Within ML-r2SCAN meta-GGA, Co on Ge(001) is found to have an energy per unit interface area of 1.7 J/m^2. Si₆CN₂(11-22) [P-31m, No. 162] was studied in ML-GGA-PBEsol, where its surface energy equals 1.5 J/m^2. K₂RbP₆H₉O₁₈ [C2, No. 5] was studied in ML-HSE06 hybrid DFT, where its high-frequency dielectric constant equals 2.2. Within ML-r²SCAN+rVV10, P42/mnm FeF2(001) on Pm-3m ThTe(110) (remark: this method failed a lab check) is found to have a work of separation W_sep of 2.0 J/m^2.